To the reader: each result here is what a machine-learned model estimates the named functional would give, not a calculation or measurement. Some random noise has been added.

For substitutional C at the boundary between Ge(111) and a film of ZrSi (remark: an idealized interface), the interfacial dopant segregation energy expected from ML-predicted r2SCAN is -1.4 eV.
The predicted dopant segregation energy (best interface site relative to the semiconductor interior, negative if the interface is preferred) for an interface between Ti3Sb and Si(100) containing the Pt_i defect (remark: an idealized interface), using ML-predicted r2SCAN, is -2.9 eV.
For interstitial Cl at the PdIn (CsCl type)/Ge(100) interface (remark: an idealized interface), the segregation energy (negative when the best interface site is more stable than a site inside the semiconductor) at the ML-predicted r2SCAN level of theory is -2.9 eV.
We report the ML-predicted r2SCAN interfacial dopant segregation energy for a single H interstitial at the interface that Si(111) forms with CrGe (remark: an idealized interface) as -1.7 eV.
The ML-predicted r2SCAN data give the interface segregation energy (referenced to the dopant inside the semiconductor, negative if the best interface site attracts it) for a single Nb interstitial at the Sc5Si3/Si(111) interface (remark: an idealized interface) as about -2.39 eV.
Within ML-predicted r2SCAN, the segregation energy per atom (most stable interface position minus a position inside the semiconductor) for the In_Si substitutional defect at the Si(111) face beneath a layer of YRh (remark: an idealized interface) comes to about -1.8 eV.
As for a substitutional Sn atom at the interface of Er5Si3 on Ge(100) (remark: an idealized interface), the interfacial segregation energy with ML-predicted r2SCAN comes out at about -0.5 eV.
